Estimates for ideal, clean interfaces

[ML-predicted r2SCAN+rVV10] Ca2Si(100) with a SiC2N4(100) overlayer: work of separation = 1.53 J/m²
[ML-predicted r2SCAN+rVV10] hexagonal MoS2(0001) with an YOF(0001) overlayer: work of separation = 0.25 J/m²
[ML-predicted r2SCAN+rVV10] Pd(001) deposited on LaB6(111) (remark: this method has passed no lab check, and failed one on pairs that react): work of separation = 2.87 J/m²
[ML-predicted r2SCAN+rVV10] Pm-3m PdCu3(100) on R-3 ZnTiO3(0001) (remark: this method failed a lab check: work of separation): work of separation = 1.42 J/m²
[ML-predicted r2SCAN+rVV10] NbAs(103) with a SrHg(110) overlayer: work of separation = 1.57 J/m²
[ML-predicted r2SCAN+rVV10] PtTe2(0001) with a Mn2Au(110) overlayer: work of separation = 1.16 J/m²
[ML-predicted r2SCAN+rVV10] CdZnTe2(100) [zincblende (110)] with a cubic ZrO2(110) overlayer: work of separation = 0.66 J/m²
[ML-predicted r2SCAN+rVV10] Ta2C(0001) with a PdCu3(100) overlayer: work of separation = 4.8 J/m²
[ML-predicted r2SCAN+rVV10] Ti3InN(100) with a Ti(10-10) overlayer: work of separation = 4.2 J/m²
[ML-predicted r2SCAN+rVV10] Na(111) with a Pr(0001) overlayer: work of separation = 0.8 J/m²
[ML-predicted r2SCAN+rVV10] Ir3Si(001) with an Ir(100) overlayer: work of separation = 6.25 J/m²
[ML-predicted r2SCAN+rVV10] RhSi(110) with a SrNbO3(100) overlayer: work of separation = 2.27 J/m²
[ML-predicted r2SCAN+rVV10] NiMnSb(110) with an YB6(110) overlayer: work of separation = 2.82 J/m²
[ML-predicted r2SCAN+rVV10] YB2(10-11) with a LuPd(110) overlayer: work of separation = 2.8 J/m²
[ML-predicted r2SCAN+rVV10] PdHg(101) with a Mo3Si(100) overlayer: work of separation = 2.81 J/m²
[ML-predicted r2SCAN+rVV10] WSe2(0001) with a LaSeF(0001) overlayer: work of separation = 0.21 J/m²
[ML-predicted r2SCAN+rVV10] Pd2Si(10-10) with a Fe2B(101) overlayer: work of separation = 3.51 J/m²
[ML-predicted r2SCAN+rVV10] Zr2Si(001) with a FeCo(110) overlayer: work of separation = 4.05 J/m²
[ML-predicted r2SCAN+rVV10] K3As(0001) with a MgO(100) overlayer: work of separation = 0.25 J/m²
[ML-predicted r2SCAN+rVV10] SiO2(100) [P41212] with a BAs(110) overlayer: work of separation = 2.27 J/m²
[ML-predicted r2SCAN+rVV10] P6/mmm ThIr5(11-21) on Immm CsS(010) (remark: this method failed a lab check: work of separation): work of separation = 1.33 J/m²
[ML-predicted r2SCAN+rVV10] Ca(111) deposited on LiYF4(112) (remark: this method failed a lab check: a work of adhesion's change between two substrates): work of separation = 0.6 J/m²
[ML-predicted r2SCAN+rVV10] P63/mmc Ti2AlC(0001) on R-3 CaSnO3(10-14) (remark: this method failed a lab check: work of separation): work of separation = 3.75 J/m²
[ML-predicted r2SCAN+rVV10] TiN(100) with a BaMoO3(100) overlayer: work of separation = 1.89 J/m²
[ML-predicted r2SCAN+rVV10] R-3m Bi(01-12) on Fm-3m Ir(110): work of separation = 2.89 J/m²
[ML-predicted r2SCAN+rVV10] P63/mcm Zr5Si3(0001) on P4/mmm FePd(101): work of separation = 3.3 J/m²
[ML-predicted r2SCAN+rVV10] PbI2(0001) [4H polytype] with a rhombohedral Al2O3(01-12) overlayer: work of separation = 0.28 J/m²
[ML-predicted r2SCAN+rVV10] MgTi2O5(001) with a SiTe2(10-10) overlayer (remark: this method failed a lab check: work of separation): work of separation = 0.27 J/m²
[ML-predicted r2SCAN+rVV10] cubic GeTe(100) with an AgLaOS(001) overlayer: work of separation = 0.94 J/m²
[ML-predicted r2SCAN+rVV10] IrF3(0001) with a rhombohedral MoS2(0001) overlayer: work of separation = 0.7 J/m²
[ML-predicted r2SCAN+rVV10] Al5C3N(0001) with a HfSiO4(100) overlayer: work of separation = 1.04 J/m²
[ML-predicted r2SCAN+rVV10] ZrTe2(0001) with a Pt(111) overlayer: work of separation = 1.14 J/m²